These calculated values have been blurred a little, so none is exact

crystal	symmetry	system	theory	result
HfO2	Pca21	Mg on Hf's site next to Ta on Hf's site	approximate HSE06	binding energy (positive if they attract) (Mg_Hf(-2) + Ta_Hf(+1) → Mg_Hf–Ta_Hf(-1)) -0.02 eV
4H-silicon carbide	-	vanadium on the Si site complexed with F in an interstitial position	approximate HSE06	binding energy (positive if they attract) (vanadium_Si(0) + F_i(+1) → vanadium_Si–F_i(+1)) 1.56 eV
GaN	P63mc	As migration by the interstitial mechanism, wurtzite, charge +3	approximate r2SCAN	migration barrier (within the (0 0 1) plane) 0.85 eV